Output of a DFT surrogate for known or invented materials.

According to ML-r2SCAN+rVV10 with HSE06 band edges, Br_S in Cu3VS4 (P-43m) (remark: further charges may be stable) has an E_CBM - E(0/1-) of 0.43 eV. At the ML-DFT-HSE06 level, Cl vacancy in Cs3Bi2Cl9 (P-3m1) (remark: further charges may be stable) shows an E_CBM - E(0/1-) of 0.52 eV. At the ML-r2SCAN with HSE06 band edges level, v_Mg in CaMg2RuH8 (P-3m1) (remark: further charges may be stable) shows an E_CBM - E(0/1-) of 2.71 eV. According to ML-DFT-HSE06, Sn_Bi in BaBi2O4 (C2/m) (remark: further charges may be stable) has an E_CBM - E(0/1-) of 1.65 eV. At the ML-DFT-HSE06 level, N_O in CaGeSiO5 (C2/c) (remark: further charges may be stable) shows an E_CBM - E(0/1-) of 3.38 eV. At the ML-DFT-HSE06 level, As_In in GaIn2As3 (Cc) (remark: further charges may be stable) shows an E_CBM - E(0/1-) of 0.01 eV. According to ML-DFT-HSE06, v_Ag in Ag2MgO4 (I41/a) (remark: further charges may be stable) has an E_CBM - E(0/1-) of 0.44 eV. According to ML-DFT-HSE06, F_O in Ba5SrO6 (C2/m) (remark: further charges may be stable) has an E_CBM - E(0/1-) of 0.01 eV. At the ML-DFT-HSE06 level, Si_P in gallium(III) phosphide (GaP) (F-43m) (remark: further charges may be stable) shows an E_CBM - E(0/1-) of 2.06 eV. At the ML-r2SCAN+rVV10 with HSE06 band edges level, N_I in Cs5Nb2S4I9 (Immm) (remark: further charges may be stable) shows an E_CBM - E(0/1-) of 0.99 eV. According to ML-r2SCAN with HSE06 band edges, N_O in magnesium selenate (MgSeO4) (Cmcm) (remark: further charges may be stable) has an E_CBM - E(0/1-) of 2.49 eV. According to ML-r2SCAN with HSE06 band edges, N on Se's site in CuBSe2 (Pna21) (remark: further charges may be stable) has an E_CBM - E(0/1-) of 2.63 eV.